Machine-learning estimates, not calculations

According to ML-predicted r²SCAN+rVV10, TiAl(001) [P4/mmm] on ScTe(10-10) [P6$_3$/mmc] has an ideal work of separation (W$_{sep}$) of 1.54 J/m^2. According to ML-predicted r²SCAN+rVV10, PtTe(0001) [R-3m] on Pt(110) [Fm-3m] has an ideal work of separation (W$_{sep}$) of 2.22 J/m^2. At the ML-predicted r²SCAN+rVV10 level, ScAl$_3$C$_3$(0001) [P6$_3$/mmc] on KDyS$_2$(0001) [R-3m] shows an ideal work of separation (W$_{sep}$) of 0.94 J/m^2. According to ML-predicted r²SCAN+rVV10, Hf$_5$Ge$_3$(10-10) [P6$_3$/mcm] on Ac(100) [Fm-3m] has an ideal work of separation (W$_{sep}$) of 2.4 J/m^2. According to ML-predicted r²SCAN+rVV10, Ti$_2$O(10-10) [P-3m1] on SrNb$_4$O$_6$(001) [P4/mmm] has an ideal work of separation (W$_{sep}$) of 2.64 J/m^2. At the ML-predicted r²SCAN+rVV10 level, Y$_5$Ge$_3$(0001) [P6$_3$/mcm] on KLaTe$_2$(01-12) [R-3m] (remark: this method failed a lab check: work of separation) shows an ideal work of separation (W$_{sep}$) of 1.09 J/m^2. At the ML-predicted r²SCAN+rVV10 level, Ir(111) [Fm-3m] on Bi$_2$Se$_3$(0001) [R-3m] (remark: this method failed a lab check: work of separation) shows an ideal work of separation (W$_{sep}$) of 1.22 J/m^2. At the ML-predicted r²SCAN+rVV10 level, Sr(111)/Y$_2$Si$_2$O$_7$(110) (remark: this method failed a lab check: a work of adhesion's change between two substrates) shows a separation work of 0.81 J/m^2. According to ML-predicted r²SCAN+rVV10, Sn(100) [I4$_1$/amd] on Ag$_2$F(01-11) [P-3m1] has an ideal work of separation (W$_{sep}$) of 1.27 J/m^2. At the ML-predicted r²SCAN+rVV10 level, SiC$_2$N$_4$(111) [Pn-3m] on RbO(011) [Immm] shows an ideal work of separation (W$_{sep}$) of 0.89 J/m^2. At the ML-predicted r²SCAN+rVV10 level, FeNi$_3$(100) [Pm-3m] on Ni$_2$B(211) [I4/mcm] shows an ideal work of separation (W$_{sep}$) of 4.58 J/m^2. At the ML-predicted r²SCAN+rVV10 level, Ca$_2$Si(001) [Pnma] on La$_2$O$_2$Te(101) [I4/mmm] shows an ideal work of separation (W$_{sep}$) of 0.8 J/m^2. At the ML-predicted r²SCAN+rVV10 level, LaH$_2$(111) [Fm-3m] on FeCo(110) [Pm-3m] shows an ideal work of separation (W$_{sep}$) of 2.33 J/m^2. At the ML-predicted r²SCAN+rVV10 level, Al(001)/ZnWO$_4$(010) (remark: this method failed a lab check: a work of adhesion's change between two substrates) shows a separation work of 1.08 J/m^2. At the ML-predicted r²SCAN+rVV10 level, ZrGe$_2$(010) [Cmcm] on CoSn$_2$(110) [I4/mcm] shows an ideal work of separation (W$_{sep}$) of 2.12 J/m^2. According to ML-predicted r²SCAN+rVV10, Ca(111) on HfSi(111) (FeB structure) (remark: this method has passed no lab check, and failed one on pairs that react) has a separation work of 1.92 J/m^2. According to ML-predicted r²SCAN+rVV10, W(110) [Im-3m] on CrO$_2$(100) [P4$_2$/mnm] has an ideal work of separation (W$_{sep}$) of 2.84 J/m^2. At the ML-predicted r²SCAN+rVV10 level, Ca$_2$SnO$_4$(101) [Pbam] on BaTiO$_3$(11-20) [R3m] shows an ideal work of separation (W$_{sep}$) of 1.09 J/m^2. At the ML-predicted r²SCAN+rVV10 level, GaSe(0001) [P-6m2] on NaLuS$_2$(0001) [R-3m] shows an ideal work of separation (W$_{sep}$) of 0.25 J/m^2. According to ML-predicted r²SCAN+rVV10, Im-3m Na(110) on P63/mmc Hf2S(10-12) has an ideal work of separation (W$_{sep}$) of 1.17 J/m^2. At the ML-predicted r²SCAN+rVV10 level, Sr$_2$TiO$_4$(001) [I4/mmm] on CuPN$_2$(101) [I-42d] shows an ideal work of separation (W$_{sep}$) of 1.48 J/m^2. According to ML-predicted r²SCAN+rVV10, Al(111) [Fm-3m] on NbIr$_3$(110) [Pm-3m] has an ideal work of separation (W$_{sep}$) of 5.22 J/m^2. At the ML-predicted r²SCAN+rVV10 level, AlF$_3$(11-20) [R-3c] on HfO$_2$(10-1) [P2$_1$/c] shows an ideal work of separation (W$_{sep}$) of 1.78 J/m^2. At the ML-predicted r²SCAN+rVV10 level, Pt(111) [Fm-3m] on PbF$_2$(111) [Fm-3m] (remark: this method failed a lab check: work of separation) shows an ideal work of separation (W$_{sep}$) of 0.78 J/m^2. According to ML-predicted r²SCAN+rVV10, LiH(100) [Fm-3m] on CaSnO$_3$(10-14) [R-3] has an ideal work of separation (W$_{sep}$) of 0.85 J/m^2. According to ML-predicted r²SCAN+rVV10, Fm-3m LaS(100) on Fd-3m YNi2(111) has an ideal work of separation (W$_{sep}$) of 1.87 J/m^2. At the ML-predicted r²SCAN+rVV10 level, a ZrSi (001) (Cmcm)/BaNiO3 (10-10) (P6_3/mmc) junction (remark: this method failed a lab check: work of separation) shows an ideal work of separation (W$_{sep}$) of 3.12 J/m^2. At the ML-predicted r²SCAN+rVV10 level, Cu(110) [Fm-3m] on PtSn(10-10) [P6$_3$/mmc] shows an ideal work of separation (W$_{sep}$) of 2.22 J/m^2. At the ML-predicted r²SCAN+rVV10 level, Li(100) [Im-3m] on Dy(10-11) [P6$_3$/mmc] shows an ideal work of separation (W$_{sep}$) of 1.3 J/m^2. According to ML-predicted r²SCAN+rVV10, Au(111) [Fm-3m] on CaTi$_2$O$_4$(001) [Cmcm] has an ideal work of separation (W$_{sep}$) of 2.02 J/m^2. According to ML-predicted r²SCAN+rVV10, PdCoO$_2$(01-15) [R-3m] on LiF(100) [Fm-3m] (remark: this method failed a lab check: work of separation) has an ideal work of separation (W$_{sep}$) of 0.72 J/m^2. According to ML-predicted r²SCAN+rVV10, ScGe(001) [Cmcm] on Ni$_3$Si(100) [Pm-3m] has an ideal work of separation (W$_{sep}$) of 3.7 J/m^2.